Neural-network predictions for possibly hypothetical materials:

Compound; Space group; Case; Method; Remark; Result
trigonal Zr3Nb4CrGaC7; P-3m1; one niobium and one chromium atom with their lattice sites swapped, charge: 0; ML-r²SCAN; -; energy cost of swapping two nearby atoms 0.24 eV
a-Co78B18Ta4; -; -; ML-r²SCAN; a learned potential made the glass; formation energy 0.03 eV/atom
tetragonal BaYCuCoO5; P4/nmm; -; ML-r²SCAN+U; -; shear modulus of elasticity 67 GPa
tetragonal CuAlAs4; P41; Cu vacancy defect (VCu); ML-HSE; further charges may be stable; (+1/0) level relative to the valence band maximum 0.08 eV
monoclinic EuTi2SiO7F; C2/m; -; ML-r²SCAN; -; effective mass of a hole (m*_h) 7.5 m0
monoclinic Y4Si7; C2/m; -; ML-r²SCAN; -; Drude plasma energy ħΩ_p 2.98 eV
orthorhombic Cs4Ag2PbSn; Pmmn; temperature: 300; ML-r²SCAN; -; isotope-pure κ_ph at T = 300 K, averaged over directions (BTE, r2SCAN) 0.306 W/(m·K)
non-crystalline Sb42Ge36Te22; -; -; ML-r²SCAN+rVV10; a learned potential made the glass; mass density 5.79 g/cc